Estimated by a model fitted to DFT

compound & symmetry & system & method & remark & result \\
\hline
silicon & - & 1NN complex of substitutional Br on the Si site with Au occupying one Si site & estimated HSE06 & shallow levels aren't counted & position of the +2/+1 level above the VBM 0.43 eV \\
Ge & - & vacancy-assisted H on Ge sites (with V_Ge), q = -1, diamond-cubic & surrogate r2SCAN & - & hopping barrier for long-range diffusion 1.69 eV \\
crystalline InGaZnO4, with Ga and Zn ordered in rows & - & Si_Ga substitutional defect immediately neighbouring Al on the In sublattice & estimated HSE06 & - & binding energy in the neutral charge state 0.02 eV \\
baddeleyite (ZrO2) & - & Ti_Zr-W_Zr pair & estimated HSE06 & shallow levels aren't counted & +2/+1 level relative to the VBM 3.04 eV \\
ZnO & P63mc & migration of interstitial Ti, wurtzite, charge +4 & ML-predicted r2SCAN & - & diffusion barrier 1.55 eV \\
bulk 2H-MoS2 & - & Ga_Mo-N_S pair & ML-predicted HSE06 & shallow levels aren't counted & thermodynamic charge transition level (-2/-3) from the valence band 1.09 eV \\
rutile GeO2 & P42/mnm & one Na atom in place of a host Ge atom with Sr on the Ge sublattice as its nearest neighbour & ML-estimated HSE06 & shallow levels aren't counted & thermodynamic -3/-4 level above the valence band 2.66 eV \\
anatase TiO2 & - & single Ca atom replacing Ti next to Sn substituting for Ti & ML-HSE06 & shallow levels aren't counted & +1/0 level, VBM-referenced 0.77 eV \\
wurtzite AlN & - & single Li atom replacing Al as a nearest neighbour of Mn substituting for Al & surrogate HSE06 & - & charge-neutral pair binding energy 1.6 eV \\
wurtzite GaN & P63mc & Si on Ga's site next to Te on N's site & estimated HSE06 & - & binding energy (Fermi level at the conduction band's bottom) -0.61 eV \\
SiGe & - & Al_int(+3), ordered zinc-blende & ML-predicted r2SCAN & - & migration barrier 0.96 eV \\
cubic BAs & - & Na on B's site next to Zn on B's site & ML-HSE06 & - & binding energy (positive if they attract) (Na_B(-1) + Zn_B(-1) → Na_B–Zn_B(-2)) -0.12 eV \\
YOF & - & +2 state of interstitially diffusing Zr, rhombohedral & surrogate HSE06 & - & rate-limiting migration barrier 1.98 eV \\
tetragonal SrTiO3 & - & Ca on Ti's site next to Mg on Sr's site & ML-estimated HSE06 & - & reaction energy gain for Ca_Ti(0) + Mg_Sr(0) → Ca_Ti–Mg_Sr(0) 0.49 eV \\
cubic BN & - & silicon at a boron site paired with zirconium in place of one boron atom & ML-estimated HSE06 & - & complex binding energy with E_F at the valence band's top -0.67 eV \\
GaP & F-43m & N migration by the interstitial mechanism, zinc-blende, charge -1 & estimated HSE06 & - & migration energy 1.62 eV \\
hafnon, HfSiO4 & - & Be on Si's site next to Zn on Hf's site & ML-predicted HSE06 & - & binding energy of the pair in charge state -4 -1.4 eV \\
zinc-blende ZnS & - & substitutional phosphorus on the sulfur sublattice paired with an extra, interstitial oxygen atom & ML-estimated HSE06 & - & energy released by the reaction P_S(+1) + O_i(0) → P_S–O_i(+1) 1.28 eV \\
zinc-blende GaAs & - & nearest-neighbor pair of substitutional Li on the Ga sublattice and an Al atom occupying a Ga site & estimated HSE06 & - & equilibrium binding energy at the conduction band's bottom -0.02 eV \\
hexagonal La2O3 & - & complex of C on the La site and a Ni interstitial & ML-predicted HSE06 & shallow levels aren't counted & thermodynamic charge transition level (+1/-3) from the valence band 3.85 eV \\
HfZrO4 & Pc & complex of substitutional B on the Zr sublattice and W on the Hf site, an ordered alloy & ML-estimated HSE06 & shallow levels aren't counted & position of the +4/+3 level above the VBM 0.24 eV \\
monoclinic HfO2 & - & N_O-Te_O pair & ML-estimated HSE06 & - & binding energy at E_F = the host's own trapped hole's level -3.34 eV \\
alpha-quartz SiO2 & P3221 & Ge_Si substitutional defect as a nearest neighbour of the P-on-Si substitution & estimated HSE06 & shallow levels aren't counted & transition level above valence band (+1/-1) 5.52 eV \\
In0.5Ga0.5As, with In and Ga in alternate (001) planes (the real alloy is mostly random) & - & W in interstitial configuration, q = +2 & surrogate HSE06 & - & migration barrier 1.03 eV \\
2H-WSe2 & P63/mmc & titanium replacing a tungsten atom next to a Zn_W substitution & surrogate HSE06 & - & charge-neutral pair binding energy 0.49 eV \\
4H-SiC & - & first-neighbour pair formed by substitutional Zr on the C site and a single Mn interstitial & estimated HSE06 & shallow levels aren't counted & +3/+2 thermodynamic level below the CBM 2.5 eV \\
rhombohedral LiTaO3 & - & interstitially diffusing I with charge -1 & ML-r2SCAN & - & hopping barrier for long-range diffusion 1.2 eV \\
rutile SnO2 & - & vanadium interstitial neighboring Zn replacing Sn & estimated HSE06 & shallow levels aren't counted & ε(2+/+) − E_v 0.25 eV \\
bixbyite In2O3 & - & interstitial B atom in the +1 charge state & ML-r2SCAN & - & migration barrier 1.75 eV \\
wurtzite BeO & - & Sr on the Be site beside substitutional P on the O sublattice & estimated HSE06 & shallow levels aren't counted & -1/-3 level relative to the VBM 9.14 eV \\
β-Si3N4 & - & complex of a Ti_Si substitution and a K_i interstitial & estimated HSE06 & - & neutral-state association energy 2.87 eV \\
litharge-type SnO & - & W on Sn's site next to interstitial Na & surrogate HSE06 & shallow levels aren't counted & E(+3/+1) − E_VBM 0.24 eV \\